La3HfO2 in I4/mmm, (101) surface; ML-DFT (r2SCAN); work function: 2.65 eV
LaAlO4 in No. 14; ML-r²SCAN+U and HSE06; static dielectric constant: 13.6
InGaAs2(100) [P-4m2] [zincblende (110)]/B4C(010) [Cm] heterostructure; ML-r²SCAN+rVV10 with HSE06 band edges; valence offset (film less substrate): 1.08 eV
Zn2Ag3Cu in No. 194; ML-DFT (r2SCAN); plasma frequency: 7.85 eV